| formula | space group | theory | predicted energy band gap [eV] |
|---|---|---|---|
| MgSb2S4 | Pnma, #62 | ML-GW (G0W0@r2SCAN) | 2.3 |
| CsTlCr2I8 | R-3 | ML-DFT-HSE06 | 0.9 |
| BaUO4 | Pbcm | ML-DD-r2SCANH | 4.6 |
| Ag4SiS4 | C2, #5 | ML-DFT-HSE06 | 1.8 |
| BaSrSnSe4 (barium strontium tin selenide) | Ama2, #40 | ML-DFT-HSE06 | 2.9 |
| C13H14W4O5 | C2221, #20 | ML-DFT-HSE06 | 3.0 |
| BaAl2HfO6 (barium aluminum hafnium oxide) | C2, #5 | ML-DFT-HSE06 | 5.9 |
| Ag2CaMnTe4 (silver calcium manganese telluride) | I-4, #82 | ML-HSE06 with spin-orbit coupling | 0.0 |
| LuInTe3 | Pnnm | ML-HSE06+D3 | 1.4 |
| NiZr2S4 (nickel zirconium sulfide) | Fd-3m, #227 | ML-DFT-HSE06 | 0.2 |
| Cu2Hg3Ga2O2Cl6 | P-1 | ML-HSEsol | 2.2 |
| GdMg4Sb3O13 | R3m, #160 | ML-DFT-HSE06 | 4.1 |